These calculated values have been blurred a little, so none is exact

hafnon (hafnium silicate), phosphorus on the silicon site complexed with titanium on the hafnium site (P_Si–Ti_Hf) by approximate HSE06 => association energy for P_Si^• + Ti_Hf′ ⇌ (P_Si–Ti_Hf)^× (positive if bound) 0.41 eV
silicon, Ta_i migration, q = 0, unpaired electrons: 1 by approximate r2SCAN (remark: If the spin changes on the way, to 3 unpaired electrons, the barrier in r2SCAN could be as low as 2.43 eV; If the spin changes on the way, to 3 unpaired electrons, the barrier in HSE06 could be as low as 2.36 eV) => migration barrier for 3D percolation 2.46 eV
germanium, Cl_i migration, q = +1 by approximate r2SCAN => migration barrier for 3D percolation 1.69 eV
magnesium oxide, sodium on the magnesium site complexed with a vacant oxygen site (Na_Mg–Va_O) by approximate HSE06 => (+/0) defect level below the bottom of the conduction band 3.42 eV
2H-molybdenum disulfide in #194, vacant sulfur site complexed with hydrogen at an interstitial site (Va_S–H_i) by approximate HSE06 => association energy for Va_S′ + H_i^• ⇌ (Va_S–H_i)^× (positive if bound) 1.79 eV
4H-silicon carbide in #186, antisite silicon on the carbon sublattice complexed with a carbon interstitial (Si_C–C_i) by approximate HSE06 => association energy for neutral pair from neutral constituents (positive if bound) 1.19 eV
gallium arsenide, nitrogen on the arsenic site complexed with a vacant gallium site (N_As–Va_Ga) by approximate HSE06 => (-/2-) defect level above the top of the valence band 0.52 eV
monoclinic gallium oxide in #12, vacancy-mediated silicon diffusion on the gallium sublattice, β-phase, q = -2 by approximate HSE06 (remark: r2SCAN's barrier changed by +0.40 eV from the smaller supercell to the larger, so it may not be converged in the cell's size) => migration energy for two-dimensional diffusion in the (1 0 0) plane 3.26 eV
zinc telluride, nitrogen on the tellurium site complexed with phosphorus on the tellurium site (N_Te–P_Te) by approximate HSE06 => association energy for Fermi energy at the conduction band edge (positive if bound) -0.42 eV
bixbyite indium oxide in #206, fluorine on the oxygen site complexed with nitrogen on the oxygen site (F_O–N_O) by approximate HSE06 (remark: F_O–N_O(+5) may not be converged; N_O(+5) may not be converged) => association energy for Fermi level at the host's own trapped hole's level (positive if bound) -1.29 eV
alpha-Al2O3 in R-3c, vacancy of O next to a vacancy of O by approximate HSE06 => (+/0) defect level above the top of the valence band 4.15 eV
orthorhombic yttrium fluoride in #62, Ge_i migration, orthorhombic, q = 0 by approximate r2SCAN => energy barrier for migration along [0 1 0] 0.57 eV